TiH4MoN2S4 (P2/c); ML-r2SCAN+rVV10 shifted to the HSE06 gap; V-number: 6.00
Tl3AgSr2F8 (P-3m1); ML-r2SCAN shifted to the HSE06 gap; V-number: 34.4
Fr8Ta6O19 (I4/m); ML-r2SCAN shifted to the HSE06 gap; V-number: 39.5
SbCrCl6 (C2); ML-r2SCAN+U+rVV10 shifted to the HSE06 gap; V-number: 12.2
As12H15ClO3 (P-1); ML-r2SCAN+rVV10 shifted to the HSE06 gap; V-number: 10.7
CH4SN2O4 (P2/c); ML-r2SCAN+rVV10 shifted to the HSE06 gap; V-number: 55.7
K2UO2F4 (C2/m); ML-r2SCAN shifted to the HSE06 gap; V-number: 59.4
Na4La2Ni2Br7Cl7 (Pnma); ML-r2SCAN+U shifted to the HSE06 gap; V-number: 28.0
RaP11H3Br2 (P-1); ML-r2SCAN shifted to the HSE06 gap; V-number: 9.4
Cd3Zr2O7 (Cmc21); ML-r2SCAN shifted to the HSE06 gap; V-number: 26.0
trisodium phosphate (Na3PO4) (C2/m); ML-r2SCAN shifted to the HSE06 gap; V-number: 75
Mn(NH3)2Br2 (C2/m); ML-r2SCAN+U+rVV10 shifted to the HSE06 gap; V-number: 37.3
BaSrTi4Cd2O12 (R-3m); ML-r2SCAN shifted to the HSE06 gap; V-number: 18.0
C10H12CdCl2NiB4O7 (P-1); ML-r2SCAN+rVV10 shifted to the HSE06 gap; V-number: 36.0
Rb2GeTe3O12 (R-3m); ML-r2SCAN shifted to the HSE06 gap; V-number: 27.8
NiScAlO4 (Imma); ML-r2SCAN shifted to the HSE06 gap; V-number: 42.4